Machine-learning estimates, not calculations

ML-r2SCAN+rVV10 run on P4/nmm TaMoN(001) on P63/mmc Hf(10-10) finished: work of separation (WoS) = 3.3 J m-2